Task: estimate the ML-r²SCAN result for the a-SiO2/a-HfO2 interface with Sc–Al oxide interlayer (cation ratio 75:25) (remark: a learned potential made the glass; this method failed a lab check; the HfO2 is largely crystalline).
Answer: threshold voltage shift -0.073 V

Task: estimate the ML-r²SCAN result for the a-SiO2/a-HfO2 interface with Ge–Sn oxide interlayer (cation ratio 75:25) (remark: a learned potential made the glass; this method failed a lab check; the HfO2 is largely crystalline).
Answer: threshold voltage shift -0.081 V

Task: estimate the ML-r²SCAN result for an amorphous SiO2/HfO2 stack with an oxide layer whose cations are 50% tantalum and 50% zirconium at a combined areal density of 10.9×10¹⁴ cm⁻² (remark: a learned potential made the glass; this method failed a lab check; the HfO2 is largely crystalline).
Answer: threshold voltage shift -0.116 V

Task: estimate the ML-r²SCAN result for amorphous SiO2/HfO2 with an oxide layer of 75% Be and 25% Po (remark: a learned potential made the glass; this method failed a lab check; the HfO2 is largely crystalline).
Answer: threshold voltage shift -0.409 V

Q: What does ML-r²SCAN give for amorphous SiO2/HfO2 with an oxide layer of 75% Gd and 25% Ce (remark: a learned potential made the glass; this method failed a lab check; the HfO2 is largely crystalline)?
A: The threshold voltage shift is -0.478 V.

Q: What does ML-r²SCAN give for amorphous SiO2/HfO2 with an oxide layer of 75% P and 25% Tl (remark: a learned potential made the glass; this method failed a lab check; the HfO2 is largely crystalline)?
A: The threshold voltage shift is -0.810 V.

Q: What does ML-r²SCAN give for the a-SiO2/a-HfO2 interface with P–V oxide interlayer (cation ratio 50:50) (remark: a learned potential made the glass; this method failed a lab check; the HfO2 is largely crystalline)?
A: The threshold voltage shift is -0.387 V.

Task: estimate the ML-r²SCAN result for the a-SiO2/a-HfO2 interface with Ba–Tl oxide interlayer (cation ratio 50:50) (remark: a learned potential made the glass; this method failed a lab check; the HfO2 is largely crystalline).
Answer: threshold voltage shift -1.284 V